Calculated results with some random noise added

Crystal	Symmetry	System	Functional	Remark	Result
wurtzite AlN	-	H interstitial with the V_Al defect as its nearest neighbour	approximate HSE06	v_Al can rearrange into a lower defect	binding energy (attraction positive) for v_Al(-1) + H_i(+1) → v_Al–H_i(0) 3.65 eV
monoclinic ZrO2	-	C on O's site next to Ta on Zr's site	approximate HSE06	the host may rearrange around C_O–Ta_Zr(+7); C_O–Ta_Zr(+7) may not be converged; C_O(+6) may not be converged	fixed-charge binding energy for C_O(+6) + Ta_Zr(+1) → C_O–Ta_Zr(+7) -1.01 eV
orthorhombic Si2N2O	-	F substituting for O as a nearest neighbour of F at a site normally held by O	approximate HSE06	the host may rearrange around F_O(0)	charge-neutral pair binding energy 1.69 eV
wurtzite ZnO	-	first-neighbour pair formed by the Si_Zn substitutional defect and a single S atom replacing O	approximate HSE06	-	neutral-state association energy -0.97 eV
α-Al2O3	-	zirconium substituting for aluminum beside silicon on the aluminum site	approximate HSE06	-	binding energy (positive if they attract) (Si_Al(+1) + Zr_Al(-1) → Si_Al–Zr_Al(0)) 2.39 eV
α-quartz SiO2	-	Hf-on-Si substitution paired with a single C atom replacing Si at nearest-neighbour distance	approximate HSE06	C_Si–Hf_Si can rearrange into a lower defect	binding energy (positive if they attract) (C_Si(0) + Hf_Si(0) → C_Si–Hf_Si(0)) 0.68 eV
wurtzite GaN	P63mc	Ge_Ga substitutional defect immediately neighbouring one As atom in place of a host N atom	approximate HSE06	-	energy gain upon As_N(0) + Ge_Ga(+1) → As_N–Ge_Ga(+1) 0.15 eV
2H-WSe2	-	H atom at an interstitial site beside a H atom at an interstitial site	approximate HSE06	-	binding energy (positive if they attract) (Fermi level at the valence band's top) -0.52 eV
beta-Ga2O3	C2/m	nearest-neighbor pair of Hf on the Ga site and a Ca atom occupying a Ga site	approximate HSE06	-	binding energy (Fermi level at the conduction band's bottom) 0.49 eV
zinc-blende SiGe	F-43m	nearest-neighbour configuration of one P atom in place of a host Ge atom and B occupying one Si site, an ordered alloy	approximate HSE06	B_Si–P_Ge(0) can rearrange into a lower defect; B_Si(-1) can rearrange into a lower defect	binding energy associated with B_Si(-1) + P_Ge(+1) → B_Si–P_Ge(0) 0.62 eV
rhombohedral LaAlO3	R-3c	complex of Mg substituting for Al and the O vacancy	approximate HSE06	-	defect-pair binding energy for Mg_Al(-1) + v_O(+1) → Mg_Al–v_O(0) 0.08 eV
m-HfO2	-	S on O's site next to W on Hf's site	approximate HSE06	some electrons of S_O–W_Hf(-4) may be the host's own; some electrons of W_Hf(-3) may be the host's own; a level of S_O–W_Hf may be missing	charge-conserving binding energy for S_O(-1) + W_Hf(-3) → S_O–W_Hf(-4) 1.7 eV
beta-Si3N4	P63/m	Ti on Si's site next to a vacancy of N	approximate HSE06	-	fixed-charge binding energy (q = -1) 2.12 eV
HfZrO4	Pc	first-neighbour pair formed by Ta at a site normally held by Hf and a single H interstitial, an ordered alloy	approximate HSE06	some electrons of Ta_Hf–H_i(-5) may be the host's own; Ta_Hf–H_i(-5) may not be converged; some electrons of Ta_Hf(-4) may be the host's own	energy released by the reaction Ta_Hf(-4) + H_i(-1) → Ta_Hf–H_i(-5) 0.12 eV
zinc-blende ZnS	-	Na-on-Zn substitution and a single Cl atom replacing S side by side	approximate HSE06	-	binding energy (positive if they attract) (Fermi level at the conduction band's bottom) 1.33 eV
cubic BAs	-	V_As defect and a vacant B site side by side	approximate HSE06	v_As–v_B can rearrange into a lower defect; v_As(+1) can rearrange into a lower defect	binding energy (positive if they attract) (v_As(+1) + v_B(0) → v_As–v_B(+1)) 1.84 eV
4H-SiC	-	1NN complex of one Cl atom in place of a host C atom with B substituting for Si	approximate HSE06	-	binding energy of the neutral pair 4.3 eV
InGaZnO4	P2/m	fluorine on the oxygen site next to a Li_Zn substitution, an ordered alloy	approximate HSE06	-	pair binding energy at total charge +1 -0.33 eV
romarchite (SnO)	-	Y at a Sn site beside a Ga_Sn substitution	approximate HSE06	-	neutral-state association energy 1.69 eV
bixbyite In2O3	Ia-3	C on the O sublattice paired with C on the O sublattice at nearest-neighbour distance	approximate HSE06	a level of C_O–C_O may be missing	binding energy (positive if they attract) (C_O(+2) + C_O(+2) + 2 e⁻ → C_O–C_O(+2)) 5.23 eV
bixbyite Sc2O3	-	N_O-Si_Sc pair	approximate HSE06	-	E_B (neutral) 3.81 eV
wurtzite BeO	-	nearest-neighbor pair of boron at a beryllium site and boron substituting for beryllium	approximate HSE06	-	fixed-charge binding energy (q = 0) 1.74 eV
zinc-blende InP	F-43m	complex of Cd replacing an In atom and substitutional Si on the In sublattice	approximate HSE06	-	charge-conserving binding energy for Cd_In(-1) + Si_In(+1) → Cd_In–Si_In(0) -0.05 eV
C	Fd-3m	As_C-Mg_C complex	approximate HSE06	-	complex binding energy, As_C(+1) + Mg_C(-1) → As_C–Mg_C(0) 2.32 eV
c-Si	-	As on Si's site next to N on Si's site	approximate HSE06	-	binding energy when E_F lies at the conduction band's bottom 1.61 eV
hexagonal La2O3	P-3m1	N_O-V_La complex	approximate HSE06	the host may rearrange around N_O–v_La(0); the host may rearrange around N_O(+3); N_O(+3) may not be converged	binding energy of the pair in charge state 0 2.62 eV
bixbyite Y2O3	-	Zr on the Y site beside F on the O site	approximate HSE06	-	pair binding energy at total charge +1 0.07 eV
cubic BN	-	Be at a site normally held by B as a nearest neighbour of the Mg-on-B substitution	approximate HSE06	-	energy released by the reaction Be_B(-1) + Mg_B(+1) → Be_B–Mg_B(0) 0.68 eV
rutile SnO2	-	Nb_Sn-Zn_Sn pair	approximate HSE06	-	fixed-charge binding energy for Nb_Sn(+1) + Zn_Sn(-1) → Nb_Sn–Zn_Sn(0) 1.31 eV
zinc-blende GaAs	-	nearest-neighbor pair of an O_As substitution and Mg on the Ga site	approximate HSE06	-	Fermi-level-dependent binding energy at mid-gap 1.48 eV
tetragonal SrTiO3	-	La substituting for Sr beside substitutional Al on the Ti sublattice	approximate HSE06	sensitive to the host's soft mode; the perfect host can distort, which the reference lacks	binding energy evaluated at the conduction band's bottom -0.58 eV
quartz-type GeO2	-	F occupying one O site next to Y substituting for Ge	approximate HSE06	Y_Ge can rearrange into a lower defect	binding energy for E_F pinned at mid-gap 2.32 eV